According to ML-r²SCAN+rVV10 with HSE06 band edges, Vac_Cu in orthorhombic KCuTe (space group Pnma) (remark: further charges may be stable) has a transition level above valence band (0/-1) of 0.33 eV.

At the ML-HSE06 level, Cl_S in tetragonal BaS3 (space group P-42_1m) (remark: further charges may be stable) shows a transition level above valence band (0/-1) of 1.14 eV.

At the ML-HSE06 level, Li on Mg's site in MgCdSi2P4 (space group I-4) (remark: further charges may be stable) shows a transition level above valence band (0/-1) of 0.15 eV.

At the ML-DD-RSH-CAM level, S_F in monoclinic Ca2BiF (space group P2_1/c) (remark: further charges may be stable) shows a transition level above valence band (0/-1) of 0.36 eV.

At the ML-DD-RSH-CAM level, Li_Ca in trigonal Ca2ZrSnN4 (space group P321) (remark: further charges may be stable) shows a transition level above valence band (0/-1) of 0.31 eV.

According to ML-HSE06, Vac_Cu in monoclinic Cu3In2AlSe6 (space group C2) (remark: further charges may be stable) has a transition level above valence band (0/-1) of 0.04 eV.

According to ML-HSE06, Al on Zr's site in MgZrN2 (space group I41/amd) (remark: further charges may be stable) has a transition level above valence band (0/-1) of 0.00 eV.

According to ML-HSE06, Vac_B in orthorhombic MgB2O4 (space group Pmna) (remark: further charges may be stable) has a transition level above valence band (0/-1) of 1.94 eV.

According to ML-r²SCAN with HSE06 band edges, Li_Sr in orthorhombic ordered Ba0.75Sr0.25O (space group Cmmm) (remark: further charges may be stable) has a transition level above valence band (0/-1) of 0.45 eV.

According to ML-HSE06, Ce_Na in monoclinic Na3YSi6O15 (space group C2/m) (remark: further charges may be stable) has a transition level above valence band (0/-1) of 6.33 eV.

According to ML-r²SCAN with HSE06 band edges, C_O in 9R-BaSiO3 (remark: further charges may be stable) has a transition level above valence band (0/-1) of 2.73 eV.

According to ML-r²SCAN with HSE06 band edges, C_O in orthorhombic BaAl4O7 (space group Pnma) (remark: further charges may be stable) has a transition level above valence band (0/-1) of 3.23 eV.